Mg₃Be/a-ZrO₂ interface by ML-r²SCAN (remark: a learned potential made the glass) => unrelaxed work of separation 2.13 J m⁻²
Ra6Lu2B4Pb3O18 in P321 by ML-r²SCAN => E_form -2.79 eV atom⁻¹
cubic BaMg₂GeAs in I4̄3m by ML-r²SCAN => bulk modulus K 44.0 GPa
V(110)/Nb₂O₅(111) interface by ML-r2SCAN+rVV10 with HSE06 band edges => n-SBH 0.27 eV
V₂C/Cd₂SeTe(110) Schottky junction by ML-r2SCAN with HSE06 band edges (remark: this method failed a lab check) => n-SBH -0.33 eV
tetragonal ZnP₂ (zinc phosphide) in I4₁22, N at the P position (NP) by ML-HSE06 (remark: further charges may be stable) => acceptor ionization energy (-/0) 1.58 eV
Tl2HfSnTe4 in Pmm2 by ML-r2SCAN+rVV10 => E_form -0.55 eV atom⁻¹
trigonal AuIn₂Te₄ (gold indium telluride) in P3m1 by ML-r2SCAN+rVV10 => modulus of rigidity 10.2 GPa
CdSe/In0.625Ga0.375As0.1875P0.8125 on InP(001) by ML-HSE06 with spin–orbit coupling (remark: this method failed a lab check) => conduction band offset (In₀.₆₂₅Ga₀.₃₇₅As₀.₁₈₇₅P₀.₈₁₂₅ relative to CdSe) 0.35 eV
SrSi₆N₈(010) on a BiTaO₄(010) substrate by ML-r2SCAN+rVV10 with HSE06 band edges => valence band offset (SrSi₆N₈ relative to BiTaO₄) 1.14 eV
orthorhombic Ba₂CrSi₄ (barium chromium silicide) in Pbam by ML-r2SCAN+rVV10 => E_form -0.31 eV atom⁻¹
t-HfO₂(001) on top of ScPtSb(100) by ML-r2SCAN+rVV10 (remark: this method failed a lab check) => interface separation energy 1.13 J m⁻²
tetragonal Ta₂BeCu₆Te₈S in I4̄c2 by ML-r²SCAN => modulus of rigidity 23.6 GPa
amorphous Sb22Ga8Ge11Te42Se17 by ML-r2SCAN+D3 (remark: a learned potential made the glass) => formation energy -0.11 eV atom⁻¹
cubic ordered Al₀.₇₅Ga₀.₂₅As in P4̄3m, Al vacancy hopping, ion charge: 3, path: the easiest by ML-HSE06 on a learned potential's paths => migration energy 1.85 eV
Pb5(PO4)3I in P63/m by ML-r2SCANh (remark: without LO-TO splitting) => maximum zone-center phonon frequency (no LO-TO splitting) 1093 1/cm
HfRh on c-BN(110) by ML-r2SCAN with HSE06 band edges (remark: this method failed a lab check) => n-SBH 3.03 eV
tetragonal K₃V₄Ag₉F₂₄ (potassium vanadium silver fluoride) in I4mm, single K ↔ V site swap, charge: 0 by ML-r2SCAN+U => energy required to interchange two atoms on nearby lattice sites 2.15 eV
tetragonal Ba₂PdPt₃As₄ (barium palladium platinum arsenide) in P4̄m2, neutral Pd-site vacancy (VPd), palladium-rich environment by ML-r²SCAN => energy of formation 0.84 eV
CdMgIn2Cl6 in Pbcn by ML-r2SCAN+rVV10 => effective mass of holes 1.57 mₑ
amorphous Hf66Ta28Ba6 oxide by ML-r²SCAN (remark: a learned potential made the glass) => total dielectric constant (electronic + ionic) 18.4
SiO₂/HfO₂ (amorphous, oxide dipole layer with Al/Rb = 75/25) by ML-r²SCAN (remark: a learned potential made the glass; this method failed a lab check; the HfO2 is largely crystalline) => ΔV_th -0.569 V
orthorhombic CaAc₂AlO (calcium actinium aluminum oxide) in Cmcm by ML-r²SCAN => plasma energy ħω_p 2.56 eV
orthorhombic Eu₁₂Nb₃Ru₉O₄₄ (europium niobium ruthenium oxide) in Amm2 by ML-HSE06 => estimated E_g 0.16 eV